Compound; Space group; Functional; Reflectance at a wavelength of 450 nm [%]
Ba6Ir2PtSi9; No. 69; ML-r²SCAN; 38.8
AuBa3Pd2; No. 65; ML-r²SCAN; 45.6
Pt2ScY; No. 38; ML-r²SCAN; 48.5
Ga2NiPtSr; No. 119; ML-r²SCAN; 51.7
Ni7InSe2Mn2; I4/mmm; ML-r²SCAN; 54.4
BiTa2; No. 140; ML-r²SCAN; 50.9
Au4Ga6SmSr; No. 20; ML-r²SCAN; 59.1
FeNi6Zn; No. 123; ML-r²SCAN; 65.6
HfIn5Mg6Pt9; No. 12; ML-r²SCAN; 53.1
Co5Pb2Pd12PtTe4; No. 12; ML-r²SCAN; 54.8
HfMgMoPt; No. 216; ML-r²SCAN; 49.3
BaGePd3Pt5; No. 166; ML-r²SCAN; 55.7
GaPd4Sc5; No. 123; ML-r²SCAN; 29.9
Al4In3Zn; No. 53; ML-r²SCAN; 91.0
B2CaLu3RuTl; No. 194; ML-r²SCAN; 46.8
Pt7Ni; Fm-3m; ML-r²SCAN; 69.5
Cu4Ge3ZnZr2; No. 115; ML-r²SCAN; 49.0
HfMnRuRh; F-43m; ML-r²SCAN; 48.8
ordered CeMg0.5Zn0.5Al3Tl; No. 69; ML-r²SCAN; 60.9
Co3La2Ru; No. 12; ML-r²SCAN; 56.8
AuIn5La; No. 123; ML-r²SCAN; 64.7
Nb3Mo7W6; C2/m; ML-r²SCAN; 56.8
Cu4GaIrTi2; No. 12; ML-r²SCAN; 50.5
LaYTm6; P-6m2; ML-r²SCAN; 57.3